Surrogate-model predictions

At the ML-r2SCAN+rVV10 level, Pm-3m NiAl(111) on Cmmm CdUO4(010) (remark: this method failed a lab check: work of separation) shows a work of separation of 1.97 J/m².
At the ML-r2SCAN+rVV10 level, P42/mnm RuO2(100) on P-3m1 CaMg2N2(0001) (remark: this method failed a lab check: work of separation) shows a work of separation of 1.53 J/m².
According to ML-r2SCAN+rVV10, Fm-3m PbS(100) on R3m GeTe(11-20) has a work of separation of 0.38 J/m².
According to ML-r2SCAN+rVV10, the Cr₂AlC(0001) [P6₃/mmc]/Nb₅Ge₃(101) [I4/mcm] interface has a work of separation of 4.71 J/m².
At the ML-r2SCAN+rVV10 level, the Ru(0001) [P6₃/mmc]/ZnO₂H₂(001) [P2₁2₁2₁] interface (remark: this method failed a lab check: work of separation) shows a work of separation of 1.41 J/m².
At the ML-r2SCAN+rVV10 level, RuAl(110) on Ti-ended Ti3AlC2(0001) (312 MAX structure) (remark: this method has passed no lab check, and failed one on pairs that react) shows a work of separation of 4.9 J/m².
According to ML-r2SCAN+rVV10, P63/mmc Pt2B(0001) on I4/mmm ZrAl3(101) has a work of separation of 4.55 J/m².
At the ML-r2SCAN+rVV10 level, Pmmn Ag3Sn(001) on I41/amd LuVO4(110) (remark: this method failed a lab check: work of separation) shows a work of separation of 0.49 J/m².
At the ML-r2SCAN+rVV10 level, the NdCd(100) [Pm3̄m]/Sr₃Ti₂O₇(001) [I4/mmm] interface (remark: this method failed a lab check: work of separation) shows a work of separation of 1.97 J/m².
At the ML-r2SCAN+rVV10 level, P4/nmm LaCuOSe(101) on Fm-3m NaCl(100) shows a work of separation of 0.46 J/m².
According to ML-r2SCAN+rVV10, Immm LiC(011) on R-3m CuRhO2(11-20) has a work of separation of 2.03 J/m².
According to ML-r2SCAN+rVV10, the BaAg₅(112̄1) [P6/mmm]/Nb₅Te₄(100) [I4/m] interface has a work of separation of 0.64 J/m².
At the ML-r2SCAN+rVV10 level, the Cu(100) [Fm3̄m]/NbAs(001) [I4₁md] interface shows a work of separation of 4.13 J/m².
According to ML-r2SCAN+rVV10, the SrY₂O₄(100) [Pnma]/CaF₂(111) [Fm3̄m] interface has a work of separation of 0.44 J/m².
According to ML-r2SCAN+rVV10, P-6m2 NbN(10-11) on Fd-3m HfW2(100) has a work of separation of 4.39 J/m².
At the ML-r2SCAN+rVV10 level, the YNiBi(110) [F4̄3m]/BaMgF₄(010) [Cmc2₁] interface shows a work of separation of 0.54 J/m².
At the ML-r2SCAN+rVV10 level, the CrB(111) [Cmcm]/Sn(110) [I4₁/amd] interface shows a work of separation of 2.11 J/m².
At the ML-r2SCAN+rVV10 level, the Ti₂O₃(112̄0) [R3̄c]/PrBr₃(112̄0) [P6₃/m] interface (remark: this method failed a lab check: work of separation) shows a work of separation of 0.51 J/m².
According to ML-r2SCAN+rVV10, P42/mnm MoO2(001) on Pm-3m HoRh(110) has a work of separation of 2.94 J/m².
At the ML-r2SCAN+rVV10 level, the Sn(100) [I4₁/amd]/AlInN₂(100) [Pmc2₁] [wurtzite (11-20)] interface (remark: this method failed a lab check: work of separation) shows a work of separation of 1.45 J/m².
According to ML-r2SCAN+rVV10, R32 Ni3S2(10-11) on P-4m2 InGaSb2(001) [zincblende (100)] (remark: this method failed a lab check: work of separation) has a work of separation of 0.93 J/m².
According to ML-r2SCAN+rVV10, the Tb(0001) [P6₃/mmc]/Sm(0001) [P6₃/mmc] interface has a work of separation of 2.56 J/m².
At the ML-r2SCAN+rVV10 level, I4/mcm Mo5Si3(110) on Immm Ti3B4(001) shows a work of separation of 3.51 J/m².
At the ML-r2SCAN+rVV10 level, I41/amd YSi2(001) on Fm-3m SrF2(110) (remark: this method failed a lab check: work of separation) shows a work of separation of 0.53 J/m².